Properties predicted by machine learning (not first-principles results).

ML-r²SCAN gives Zr4CoP (P4/mcc) a plasma frequency of 2.5 eV.
ML-r²SCAN gives AuIr2S4 (Fd-3m) a plasma frequency of 2.3 eV.